compound & theory & remark & formation energy relative to the pure elements [eV per atom] \\
\hline
glassy S₀.₄₅Te₀.₂₉Ge₀.₂₆ & ML-r2SCAN+rVV10 & a learned potential made the glass & -0.15 \\
glassy Ca₀.₅Al₀.₂₆Ba₀.₂₄Ox & ML-r2SCAN+rVV10 & a learned potential made the glass & -3.13 \\
glassy iron-nitrogen (80 at.% Fe and 20 at.% N, ρ = 2.413 g/cm³) & ML-r2SCAN+rVV10 & a learned potential made the glass & 0.19 \\
amorphous Si53Ge37Li10 oxide & ML-r2SCAN+rVV10 & a learned potential made the glass & -2.46 \\
glassy Se₀.₆₈Ge₀.₂₆Te₀.₀₆ & ML-r2SCAN+rVV10 & a learned potential made the glass & -0.14 \\
glassy SiBH (atomic ratio Si:B:H = 16:65:19, ρ = 1.552 g/cm³) & ML-r2SCAN+rVV10 & a learned potential made the glass & 0.22 \\
a-Hf₀.₄₁Ni₀.₄Zr₀.₁₉ & ML-r2SCAN meta-GGA & a learned potential made the glass & -0.27 \\
glassy Si₀.₇₇Mo₀.₂₃ (ρ = 2.660 g/cm³) & ML-r2SCAN+rVV10 & a learned potential made the glass & 0.13 \\